ML-r2SCAN predicts that ZrTaZn6 (space group P4/mmm) has a bulk-to-shear modulus ratio of 2.02.
ML-r2SCAN predicts that Fe5BaSi2 (space group P-4m2) has a bulk-to-shear modulus ratio of 2.13.
ML-r2SCAN predicts that NbAuZn (space group P63/mmc) has a bulk-to-shear modulus ratio of 2.59.
ML-r2SCAN gives orthorhombic AlLa6Mg5 (space group Immm) a bulk-to-shear modulus ratio of 1.70.
ML-r2SCAN gives tetragonal Au2PdSc (space group P4/mmm) a bulk-to-shear modulus ratio of 4.17.
ML-r2SCAN gives Cu2ZrO4 (space group I41/amd) a bulk-to-shear modulus ratio of 2.81.
ML-r2SCAN predicts that trigonal Mn2Si3 (space group P-3m1) has a bulk-to-shear modulus ratio of 1.77.
ML-r2SCAN gives cubic Cu4Ge9SY3 (space group P-43m) a bulk-to-shear modulus ratio of 2.01.
ML-r2SCAN gives tetragonal AgBa2Zn16 (space group P4/mmm) a bulk-to-shear modulus ratio of 2.16.
ML-r2SCAN predicts that monoclinic AgNb4S2Se6 (space group P2/c) has a bulk-to-shear modulus ratio of 2.12.
ML-r2SCAN gives cubic LuZn2 (space group Fd-3m) a bulk-to-shear modulus ratio of 1.58.
ML-r2SCAN predicts that hexagonal Fe3Ni2PdSc3 (space group P-62m) has a bulk-to-shear modulus ratio of 2.78.
ML-r2SCAN predicts that monoclinic GeMo24Se32Si3 (space group Cm) has a bulk-to-shear modulus ratio of 1.95.
ML-r2SCAN+rVV10 predicts that tetragonal BiSrY (space group I4/mmm) has a bulk-to-shear modulus ratio of 1.58.
ML-r2SCAN gives Ba2Pt3As (space group R-3m) a bulk-to-shear modulus ratio of 3.75.
ML-r2SCAN predicts that Sc2Pd2Cu2GaAl (space group P-4m2) has a bulk-to-shear modulus ratio of 3.47.
ML-r2SCAN predicts that Na6PdF12 (space group R-3) has a bulk-to-shear modulus ratio of 2.38.
ML-r2SCAN gives hexagonal CuRh2Sn3Y3 (space group P-62m) a bulk-to-shear modulus ratio of 2.05.
ML-r2SCAN+rVV10 predicts that tetragonal BaTe3Tl4 (space group I4/mcm) has a bulk-to-shear modulus ratio of 1.91.
ML-r2SCAN predicts that orthorhombic Al10LaZn2 (space group Fmmm) has a bulk-to-shear modulus ratio of 2.38.
ML-r2SCAN+U gives Pb3CrO6 (space group P21/m) a bulk-to-shear modulus ratio of 2.42.
ML-r2SCAN predicts that DyAg2In (space group Fm-3m) has a bulk-to-shear modulus ratio of 3.15.
ML-r2SCAN predicts that cubic B16Fe6Mn6Zr3 (space group Pm-3n) has a bulk-to-shear modulus ratio of 1.230.
ML-r2SCAN gives rhombohedral AgFe7RhTa3 (space group R3) a bulk-to-shear modulus ratio of 2.36.